Formula; Space group; System; Theory; Remark; Result
amorphous Si17.5Y12.1Sr9.4O58N3.1; -; -; an ML model of a learned potential; -; density 3.89 g/cm^3
ordered Cd0.2Zn0.8Se; I-4m2; Dy(Cd) defect; ML-DFT-HSE06; "further charges may be stable; 4f levels left out"; (0/+) level relative to the valence band maximum 2.10 eV
ZnSc4GeC2; P-6m2; -; ML-DFT-r2SCAN; -; plasma frequency 3.86 eV
junction between AlAs0.375Sb0.625 and In0.875Al0.125As0.25P0.75, coherently strained to (001)-oriented Al0.5625Ga0.4375Sb; -; -; ML-HSE06 + spin-orbit coupling; this method failed a lab check; valence-band edge of AlAs0.375Sb0.625 above that of In0.875Al0.125As0.25P0.75 0.24 eV
LaH2 (110) (Fm-3m) contact on ZnS (100) (F-43m), lattice match 2; -; -; ML-r2SCAN+rVV10 with HSE06 band edges; this method failed a lab check; n-type Schottky barrier height 0.93 eV
Hg4Na6Cs; P4/mmm; -; ML-DFT-r2SCAN; -; plasma frequency 3.49 eV
PbBa2B6O12; R-3; -; ML-r2SCAN+rVV10; -; shear elastic modulus 21.1 GPa
Hf3Sn gate electrode on amorphous Al2O3; -; -; ML-DFT-r2SCAN; "a learned potential made the glass; this method failed a lab check"; effective work function (EWF) 3.79 eV
LiNaSiH6 (0001); P-3m1; -; ML-DFT-r2SCAN; -; γ_surf 0.22 J m⁻²
SrC3 (01-12); R-3m; -; ML-r2SCAN+rVV10; -; vacuum work function 2.49 eV
AlGaY2O6; P21/c; -; ML-DFT-r2SCAN; without LO-TO splitting; highest phonon wavenumber at q = 0 (without LO–TO splitting) 702 cm-1
Ge7Si25; P1; neutral Si vacancy, Si-rich; ML-DFT-r2SCAN; -; E_f 3.44 eV
Sc2MgTe4 (111); P2/m; -; ML-r2SCAN+rVV10; -; γ_surf 0.49 J m⁻²
CrO2 (100) (P42/mnm) grown on Mg (0001) (P63/mmc); -; -; ML-r2SCAN+rVV10; this method failed a lab check; work of interfacial separation 4.04 J m⁻²
Fe8Ni2Cu; C2/m; (010) surface; ML-DFT-r2SCAN; -; vacuum work function 4.67 eV
trigonal Rb2GeF6; -; V(F) defect; ML-DFT-HSE06; further charges may be stable; (0/+) level relative to the valence band maximum 5.88 eV
crystalline Mn3WN4 gate electrode on amorphous ZrO2; -; -; ML-DFT-r2SCAN; "a learned potential made the glass; this method failed a lab check"; effective work function (EWF) 3.91 eV
ordered MgSe0.5S0.5; P6mm; -; ML-DFT-HSE06; -; optical dielectric constant 4.00
Al3Sb gate electrode on amorphous HfO2; -; -; ML-DFT-r2SCAN; a learned potential made the glass; ideal work of separation with unrelaxed surfaces 1.81 J m⁻²
WSe2; R3m; Co(W) defect, under the most favorable growth conditions for the defect; ML-r2SCAN+rVV10 with HSE06 band edges; further charges may be stable; defect formation enthalpy with the Fermi energy at midgap 1.97 eV
RhUSb; F-43m; -; ML-DFT-r2SCAN; -; plasma frequency 0.74 eV
ordered Si0.125Sn0.875 (110); P-43m; -; ML-DFT-r2SCAN; -; γ_surf 0.77 J m⁻²
Al9Mg2Sr; R-3m; -; ML-DFT-r2SCAN; -; plasma frequency 5.76 eV
Nd3NaCS7; P63; -; ML-DFT-r2SCAN; -; optical dielectric constant 6.02